Neural-network predictions for materials that may not exist (not simulated directly).

When orthorhombic RhSiGa$_{2}$(001) surface (space group Cmme) is calculated with ML-r²SCAN, the E$_{surf}$ is 1.05 J/m2. When monoclinic CaSi$_{2}$O$_{5}$(001) surface (space group C2/c) is calculated with ML-r²SCAN, the E$_{surf}$ is 1.13 J/m2. We ran ML-r²SCAN on a (20$\bar{1}$) slab of monoclinic ZrCu$_{2}$BiTe$_{5}$ (zirconium copper bismuth telluride) (space group P2) and found that its E$_{surf}$ is 0.17 J/m2. When monoclinic Ba$_{2}$SiTe$_{4}$(001) surface (space group P2$_{1}$/m) is calculated with ML-r²SCAN, the E$_{surf}$ is 0.25 J/m2. We ran ML-r2SCAN+rVV10 on the (011) surface of GdLuPbS4 (space group P-1) and found that its E$_{surf}$ is 0.61 J/m2. When tetragonal Hf-Zr-Ga compound HfZr$_{2}$Ga(101) surface (space group P4$_{2}$/n) is calculated with ML-r²SCAN, the E$_{surf}$ is 1.84 J/m2. When a (001) slab of triclinic FeIn$_{3}$Al$_{8}$Sb$_{12}$ (iron indium aluminum antimonide) (space group P1) is calculated with ML-r2SCAN+rVV10, the E$_{surf}$ is 0.77 J/m2. When a (100) slab of orthorhombic Tc$_{5}$Si (technetium silicide) (space group Cmmm) is calculated with ML-LDA, the E$_{surf}$ is 2.74 J/m2.